Surrogate-model predictions

compound  space group  case  theory  binding energy (C_Zr (q = 0) + Na_Zr (q = -1) -> (C_Zr–Na_Zr) (q = -1), positive = bound) [eV]
monoclinic zirconium(IV) oxide  P21/c  substitutional C impurity at the Zr site paired with a substitutional Na impurity at the Zr site  ML-estimated hybrid DFT (HSE06)  1.54